{"formula": "monoclinic Rb₄Li₆Cu₅I₃Br₁₂", "sg": "#13", "xc": "ML-r2SCAN+rVV10", "predicted minimum vertical gap between the valence and conduction bands [eV]": 2.69}
{"formula": "hexagonal Gd₅N₃", "sg": "#193", "xc": "ML-r2SCAN+rVV10", "d ln μ/d ln V of the magnetic moment μ": 0.08}
{"formula": "monoclinic RbBSe₂", "sg": "#15", "xc": "ML-r2SCAN+rVV10 shifted to the HSE06 gap", "long-wavelength birefringence": 0.216}
{"formula": "tetragonal Sc₂Pd₉In", "sg": "#123", "xc": "ML-r²SCAN", "ε″ (interband, 0.5 eV)": 57}